Approximate values from a learned model for materials that may not exist:

When a neutral O vacancy defect in barium zinc cobalt oxide Ba3ZnCoO6 (No. 15) (in the oxygen-rich limit) is calculated with ML-r²SCAN+U, the E_f is 2.16 eV.
We ran ML-hybrid DFT (HSE06) on a neutral O vacancy in C20H13BrO5 (P21/m) (O-rich) and found that its E_f is 2.17 eV.